the In0.5Ga0.5P/Al0.25Ga0.75As interface, coherently strained to (001)-oriented GaP was studied in ML-HSE06 + SOC (remark: this method failed a lab check), where its barrier height for electrons going from the first layer to the second layer equals 0.07 eV. rhombohedral Sb2Te3 (0001) covered by bcc Na (111) was studied in ML-r²SCAN+rVV10 (remark: this method failed a lab check), where its interface separation energy equals 0.79 J m-2. Within ML-r²SCAN with HSE06's shift, Ge52As12Sb5Te31 glass (at.%) (remark: a learned potential made the glass; this method failed a lab check) is found to have a predicted optical band gap (Tauc) of 0.32 eV. Within ML-r²SCAN+rVV10, rhombohedral Ga7Te10 (01-12) covered by cubic HfO2 (110) (remark: this method failed a lab check) is found to have an interface separation energy of 0.86 J m-2. Within ML-r²SCAN, Sc3Mn8AlPt4 (space group P4/mmm) is found to have an enthalpy of formation of -0.62 eV per atom. a-Hf0.6Nb0.4O2.2 on top of InGaP2 was studied in ML-r²SCAN with hybrid band edges (remark: a learned potential made the glass; this method failed a lab check), where its electron injection barrier equals 1.12 eV. AuGa2 on N-terminated diamond(001) was studied in ML-r²SCAN with HSE06 band edges (remark: this method failed a lab check), where its φBn equals 3.34 eV. Within ML-r²SCAN+rVV10, PdSc3Tl (space group P6_3/mmc) is found to have a modulus of rigidity of 37.4 GPa.